Approximate values from a learned model for materials that may not exist (not simulated directly)

formula; space group; method; reflectance at a wavelength of 450 nm [%]
Al₂Cu₄ZrLa; R-3m; ML-r²SCAN; 47.0